Predictions of a model fitted to DFT for real and hypothetical materials (not calculations):

| crystal | functional | remark | conduction band discontinuity (barrier for electrons) [eV] |
|---|---|---|---|
| amorphous Si0.6Zr0.4O2 on Si | ML-r²SCAN with hybrid band edges | a learned potential made the glass; this method failed a lab check | 2.02 |